Surrogate-model predictions

tetragonal TlAlF<sub>4</sub> (001) covered by CrB-type TaB (010) | ML-r²SCAN+rVV10 (remark: this method failed a lab check: work of separation) | interfacial work of separation: 0.66 J/m^2
hexagonal LiPd (10-10) covered by cubic Ir<sub>3</sub>Ge<sub>7</sub> (100) | ML-r²SCAN+rVV10 | interfacial work of separation: 3.01 J/m^2
β-K<sub>2</sub>SO<sub>4</sub> (100) covered by tetragonal Sn (100) | ML-r²SCAN+rVV10 (remark: this method failed a lab check: work of separation) | interfacial work of separation: 0.2 J/m^2
cubic TaN (100) covered by cubic TiRu (100) | ML-r²SCAN+rVV10 | interfacial work of separation: 4.88 J/m^2
hexagonal SrAg<sub>5</sub> (0001) covered by hexagonal YGa<sub>2</sub> (0001) | ML-r²SCAN+rVV10 | interfacial work of separation: 2.15 J/m^2
hexagonal Tm (10-11) covered by orthorhombic Ag<sub>3</sub>Sn (100) | ML-r²SCAN+rVV10 | interfacial work of separation: 2.59 J/m^2
tetragonal ScVO<sub>4</sub> (110) covered by α-Ta (110) | ML-r²SCAN+rVV10 (remark: this method failed a lab check: work of separation) | interfacial work of separation: 2.49 J/m^2
tetragonal CdGeAs<sub>2</sub> (100) covered by tetragonal ZnSnAs<sub>2</sub> (100) | ML-r²SCAN+rVV10 | interfacial work of separation: 0.98 J/m^2
orthorhombic BaZnF<sub>4</sub> (010) covered by tetragonal Ba<sub>2</sub>PbO<sub>4</sub> (001) | ML-r²SCAN+rVV10 | interfacial work of separation: 0.76 J/m^2
P42/mnm SnO2(100) on R-3c GaF3(01-12) | ML-r²SCAN+rVV10 | interfacial work of separation: 1.21 J/m^2
hexagonal BaNiO₃ (10-10) covered by tetragonal Sn (100) | ML-r²SCAN+rVV10 (remark: this method failed a lab check: work of separation) | interfacial work of separation: 0.75 J/m^2
orthorhombic Sr<sub>2</sub>Ge (100) covered by orthorhombic Si<sub>2</sub>N<sub>2</sub>O (110) | ML-r²SCAN+rVV10 | interfacial work of separation: 2.5 J/m^2
tetragonal Sr<sub>2</sub>TiO<sub>4</sub> (110) covered by cubic Ca (100) | ML-r²SCAN+rVV10 (remark: this method failed a lab check: work of separation) | interfacial work of separation: 1.15 J/m^2
film of Be (0001) on orthorhombic perovskite-type LaGaO<sub>3</sub> (100) | ML-r²SCAN+rVV10 (remark: this method failed a lab check: a work of adhesion's change between two substrates) | interfacial work of separation: 1.36 J/m^2
tetragonal Hf<sub>3</sub>Te<sub>2</sub> (001) covered by β-Mo<sub>2</sub>N (001) | ML-r²SCAN+rVV10 | interfacial work of separation: 0.95 J/m^2
film of NiAl (110) on Sc-terminated aluminium diboride-type ScB<sub>2</sub> (0001) | ML-r²SCAN+rVV10 (remark: this method has passed no lab check, and failed one on pairs that react) | interfacial work of separation: 3.26 J/m^2